# ML estimates for known or invented materials

When Ge interstitial migration in tetragonal Ta₅GaGe₂ (P4₂22) (path: the easiest) is calculated with ML-r2SCAN on a learned potential's paths, the migration barrier is 0.86 eV.
We ran ML-HSE06 on a learned potential's paths on Sn migration by the interstitial mechanism in Sr4Ca2Sn3 (Pm-3) (path: the easiest) and found that its migration barrier is 0.73 eV.
When F migration by the vacancy mechanism in Ba3Sr2IrSe2OF8 (P-1) (charge: -1, path: the easiest) is calculated with ML-r2SCAN on a learned potential's paths, the migration barrier is 0.58 eV.
When Zn migration by the interstitial mechanism in Zn2ZrO4 (P4122) (charge: 2, path: the easiest) is calculated with ML-r2SCAN on a learned potential's paths, the migration barrier is 0.34 eV.
When O interstitial migration in monoclinic Ni₃Al₂O₈ (C2/m) (path: the easiest) is calculated with ML-r2SCAN on a learned potential's paths, the migration barrier is 1.04 eV.
We ran ML-r2SCAN+rVV10 on a learned potential's paths on La interstitial migration in tetragonal La₄Mn₂O (I4/mmm) (ion charge: 2, path: the easiest) and found that its migration barrier is 0.43 eV.
We ran ML-r2SCAN+rVV10 on a learned potential's paths on migration of the Se vacancy in monoclinic Bi₂Se₃ (C2/m) (ion charge: -2, path: the easiest) and found that its migration barrier is 1.00 eV.
When S interstitial migration in monoclinic BiSbS₃ (P2/m) (path: the easiest) is calculated with ML-r2SCAN+rVV10 on a learned potential's paths, the migration barrier is 0.56 eV.